Surrogate-model predictions

ML-predicted r²SCAN+rVV10 predicts that ZrSi2(010) grown on Ir(100) has a work of separation of 5.75 J/m².

ML-predicted r²SCAN+rVV10 predicts that AgMg(110) in contact with Si3N4(10−10) (α-silicon nitride type) (remark: this method failed its lab check) has a work of separation of 2.22 J/m².

ML-predicted r²SCAN+rVV10 gives Cmcm NbB(010) on Cmcm YSi(111) a work of separation of 3.39 J/m².

ML-predicted r²SCAN+rVV10 gives NbRh3(100) grown on Pd(100) a work of separation of 5.93 J/m².

ML-predicted r²SCAN+rVV10 predicts that MgGeP2(001) grown on tetragonal PbTiO3(100) has a work of separation of 1.22 J/m².

ML-predicted r²SCAN+rVV10 predicts that CaZn2As2(0001) grown on PbS(111) has a work of separation of 0.64 J/m².

ML-predicted r²SCAN+rVV10 predicts that Pbam Bi2Al4O9(100) on Pnma SrSnO3(001) has a work of separation of 0.76 J/m².

ML-predicted r²SCAN+rVV10 gives Pt3Ge(101) grown on Ti3Al(0001) a work of separation of 5.02 J/m².

ML-predicted r²SCAN+rVV10 gives LaBi(100) grown on PbTe(100) (remark: this method failed a lab check: work of separation) a work of separation of 1.06 J/m².

ML-predicted r²SCAN+rVV10 gives Nb(110) grown on HfS3(001) (remark: this method failed a lab check: work of separation) a work of separation of 3.08 J/m².

ML-predicted r²SCAN+rVV10 predicts that NbGa3(001) grown on LiRhO2(10-14) (remark: this method failed a lab check: work of separation) has a work of separation of 2.22 J/m².

ML-predicted r²SCAN+rVV10 gives ZrC(100) grown on NiB(010) a work of separation of 2.5 J/m².

ML-predicted r²SCAN+rVV10 predicts that TaN(10-10) (P-62m) grown on K3OI(110) (remark: this method failed a lab check: work of separation) has a work of separation of 0.64 J/m².

ML-predicted r²SCAN+rVV10 predicts that Ti3O(10-11) grown on CoB(001) has a work of separation of 5.28 J/m².

ML-predicted r²SCAN+rVV10 predicts that Fm-3m SnF3(100) on P21 Te2O5(001) has a work of separation of 0.5 J/m².

ML-predicted r²SCAN+rVV10 predicts that I4/mmm In(110) on P-3m1 Er2O2Se(01-11) (remark: this method failed a lab check: work of separation) has a work of separation of 0.64 J/m².

ML-predicted r²SCAN+rVV10 gives P-31m CdAs2O6(10-12) on F-43m GaAs(110) a work of separation of 0.71 J/m².

ML-predicted r²SCAN+rVV10 gives R-3m Bi2Te2Se(0001) on Fm-3m CdF2(111) a work of separation of 0.29 J/m².

ML-predicted r²SCAN+rVV10 gives I4/mmm K2MgH4(001) on P4/nmm TmOI(001) a work of separation of 0.19 J/m².

ML-predicted r²SCAN+rVV10 gives Mo2N(001) grown on hexagonal YSi2(10-11) a work of separation of 2.15 J/m².

ML-predicted r²SCAN+rVV10 gives TiO2(112) (I4_1/amd) grown on BiOBr(001) a work of separation of 0.32 J/m².

ML-predicted r²SCAN+rVV10 predicts that cubic TaN(100) grown on HgPo(110) has a work of separation of 1.59 J/m².

ML-predicted r²SCAN+rVV10 predicts that I-43d Y2C3(100) on Pm-3m MgAu(100) has a work of separation of 1.96 J/m².

ML-predicted r²SCAN+rVV10 gives Co2AlSi2(0001) grown on RuSb2(010) (remark: this method failed a lab check: work of separation) a work of separation of 1.74 J/m².